Calculated results with some random noise added

4H-carborundum, complex of a Si-site vacancy and a Ti dopant on a Si site (V_Si–Ti_Si) / approximate HSE06 (remark: Ti_Si–v_Si(0) can rearrange into a lower defect; Ti_Si–v_Si(-1) can rearrange into a lower defect; Ti_Si–v_Si can rearrange into a lower defect) / transition level above valence band (0/-1) 1.16 eV
diamond cubic Si (Fd-3m), Sn on Si's site next to interstitial N / approximate HSE06 / binding energy (positive if they attract) (Sn_Si(0) + N_i(-1) → Sn_Si–N_i(-1)) 0.47 eV